Machine-learning estimates, not calculations

ML-r2SCAN+rVV10 predicts that diiron boride (001) on potassium tetrachloroplatinate (001) (remark: this method failed a lab check: work of separation) has a work of separation of 0.2 J m-2.